| crystal | symmetry | system | theory | surface formation energy [J/m²] |
|---|---|---|---|---|
| Zn2(NH2)Cl3 | P21 | (101) surface | ML-r2SCAN | 0.19 |